Compound & Space group & Case & Theory & Remark & Transition level above valence band (+1/0) [eV] \\
\hline
Ca2Si & No. 62 & N_{Si} center & ML-r2SCAN with HSE06 band edges & further charges may be stable & 0.46 \\
TbSF & P4/nmm & Fe on Tb's site & ML-DFT-HSE06 & further charges may be stable; 4f levels left out & 0.01 \\
AgSc5Se8 & P-42m & interstitial Ag & ML-r2SCAN+rVV10 with HSE06 band edges & further charges may be stable & 1.65 \\
Si & No. 227 & Pd_{Si} center & ML-DFT-r2SCAN & further charges may be stable & 0.27 \\
PdGeS3 & C2/m & interstitial H & ML-DD-RSH-CAM & further charges may be stable & 2.17 \\
LaCuO2 & R-3m & Mg on Cu's site & ML-DFT-HSE06 & further charges may be stable & 2.66 \\
InSe & No. 160 & N_{Se} center & ML-DFT-HSE06 & further charges may be stable & 0.01 \\
ThNI & No. 129 & O_{N} center & ML-DFT-HSE06 & further charges may be stable & 3.70 \\
Gd2Sn2O7 & Fd-3m & interstitial Sn & ML-DFT-HSE06 & further charges may be stable & 4.16 \\
AgHg2AlTe4 & No. 121 & La_{Hg} center & ML-DD-RSH-CAM & further charges may be stable & 1.16 \\
TiNb3O6 & R-3 & F on O's site & ML-r2SCAN with HSE06 band edges & further charges may be stable & 1.11 \\
Ca2AgBiS4 & No. 42 & Cl_{S} center & ML-r2SCAN with HSE06 band edges & further charges may be stable & 1.29 \\